Output of a DFT surrogate for possibly hypothetical materials

Crystal  Method  Remark  Mass density [g/cc]
amorphous Si₀.₇₆Mg₀.₂₄O₁.₀₃₂N₀.₄₈₆  ML-r2SCAN+rVV10  a learned potential made the glass  2.73